# Learned estimates of DFT results for known or invented materials

[ML-r2SCAN+rVV10] Nb3TeIBr3Cl3 (#164): predicted Eg = 0.91 eV